Estimated by a model fitted to DFT

When P-43m Cu3NbS4(100) on Pnma CaSnO3(010) is calculated with ML-estimated r2SCAN+rVV10, the work of separation is 1.05 J/m².
When P4_132 Mo3Al2C(100) on Pnnm RuSb2(010) is calculated with ML-estimated r2SCAN+rVV10 (remark: this method failed a lab check: work of separation), the work of separation is 2.44 J/m².
When Pnnm Zr2Se(100) on I4/mmm HfH2(101) is calculated with ML-estimated r2SCAN+rVV10, the work of separation is 1.78 J/m².
When Fm-3m Pt(111) on P-62m Pt2Ge(10-10) is calculated with ML-estimated r2SCAN+rVV10, the work of separation is 3.4 J/m².
When P-421c Pd4S(001) on C2/m Ni3Sn4(100) is calculated with ML-estimated r2SCAN+rVV10, the work of separation is 3.56 J/m².
When Sr(111) in contact with rutile-type MgF2(100) is calculated with ML-estimated r2SCAN+rVV10 (remark: this method failed a lab check: a work of adhesion's change between two substrates), the work of separation is 0.43 J/m².
We ran ML-estimated r2SCAN+rVV10 on Pnma SrRuO3(010) on Fm-3m K2O(111) (remark: this method failed a lab check: work of separation) and found that its work of separation is 1.61 J/m².
When P6_3/mmc Cr2AlC(0001) on C2/m CoGe(110) is calculated with ML-estimated r2SCAN+rVV10, the work of separation is 4.43 J/m².
We ran ML-estimated r2SCAN+rVV10 on Fd-3m YIr2(110) on P4mm PbTiO3(100) (remark: this method failed a lab check: work of separation) and found that its work of separation is 2.18 J/m².
We ran ML-estimated r2SCAN+rVV10 on P6_3/mmc PtSn(10-10) on P4/nmm WO3(001) (remark: this method failed a lab check: work of separation) and found that its work of separation is 0.61 J/m².
When R-3c LaAlO3(01-12) on I-42m Cu2WS4(001) is calculated with ML-estimated r2SCAN+rVV10, the work of separation is 0.35 J/m².
We ran ML-estimated r2SCAN+rVV10 on P213 PtAl(111) on Fm-3m HgF2(111) (remark: this method failed a lab check: work of separation) and found that its work of separation is 3.4 J/m².
When I4/mmm MoSi2(001) on R-3m CsICl2(01-12) is calculated with ML-estimated r2SCAN+rVV10 (remark: this method failed a lab check: work of separation), the work of separation is 1.21 J/m².
When Pm-3m BaNbO3(111) on R-3m B(10-11) is calculated with ML-estimated r2SCAN+rVV10 (remark: this method failed a lab check: work of separation), the work of separation is 3.37 J/m².
When Pnma Nb2C(100) on Pna2_1 MgSiN2(120) is calculated with ML-estimated r2SCAN+rVV10 (remark: this method failed a lab check: work of separation), the work of separation is 3.66 J/m².
We ran ML-estimated r2SCAN+rVV10 on Pnma PdGe(011) on I-42d MgGeAs2(100) (remark: this method failed a lab check: work of separation) and found that its work of separation is 1.4 J/m².